| compound | space group | functional | highest infrared-active longitudinal optical mode frequency [cm-1] |
|---|---|---|---|
| BaMgO2 | Cmcm | ML-r2SCAN meta-GGA | 671 |